Approximate values from a learned model for real and hypothetical materials (not calculations):

ML-HSE06 + spin-orbit coupling run on Si0.46875Ge0.53125/Si0.59375Ge0.40625 on Ge(110) (remark: this method failed a lab check) finished: hole barrier from the first layer into the second = 0.07 eV
ML-r2SCAN+rVV10 run on Y5NS4 (P3, #143) finished: estimated band gap = 0.00 eV
ML-r2SCAN+rVV10 with HSE06 band edges run on cubic Cs2TeCl6(111)/hexagonal PbI2(0001) [4H polytype], lattice match 2 finished: valence offset (film less substrate) = -0.11 eV
an ML model of the study of adsorption in HSE06 (starting from r2SCAN+rVV10's structures) run on Ag5Au6Sn (0 0 1) surface (Immm, #71) finished: adsorption energy of S by HSE06 = -0.18 eV
ML-r2SCAN, quasi-harmonic to first order run on Mg2Fe4BiSb (P4/mmm) finished: mean linear thermal expansion at 300 K by r2SCAN = 17.2 10⁻⁶/K
ML-r2SCAN+U run on Mg24Zn4CrV3O32 (C2/m, #12) finished: shear modulus = 116 GPa
ML-RPBE run on Zn (1 1 1) surface (Fm-3m, #225) finished: adsorption energy of COOH by RPBE = 0.24 eV
ML-DFT-r2SCAN run on BaPt2GeSb (I4/mmm, #139) finished: estimated band gap = 0.00 eV
ML-r2SCAN with HSE06 band edges run on hatchite (TlAgPbAs2S5), point defect N_S, at the chemical potential limit most favorable to the defect (remark: further charges may be stable) finished: formation energy with Fermi level in mid gap = 2.49 eV
ML-r2SCAN+rVV10 run on BaPrTe3 (C2/m) finished: hole mass = 0.95 m_e
ML-r2SCAN+rVV10 with HSE06 band edges run on monolayer ZrNCl on TaC(100) (remark: this method failed a lab check) finished: electron barrier = 0.03 eV
ML-r2SCAN and r2SCAN+rVV10 run on CdHBr (P4/nmm, #129) finished: static permittivity = 11.5
ML-r2SCAN+rVV10 with HSE06 band edges run on α-In2Se3 monolayer (tetrahedral In down)/TiN(100) interface (remark: this method failed a lab check) finished: electron barrier = -0.11 eV
ML-r2SCAN+rVV10 run on Rb2NbBr2I4 (I4/mmm, #139) finished: hole mass = 3.3 m_e
ML-DFT-r2SCAN run on Fe3PdSb8 (P2/m, #10), Pd–Sb antisite pair, charge: 0 finished: energy to exchange two nearby atoms = 2.06 eV
ML-r2SCAN+rVV10 run on Rb2LaLuS4 (P-3m1, #164) finished: mean electron mass = 0.64 electron masses